Q: What does ML-DD-RSH-CAM with spin-orbit coupling give for C₁₆H₁₈N₄O₄ in P1?
A: The estimated bandgap energy is 5.47 eV.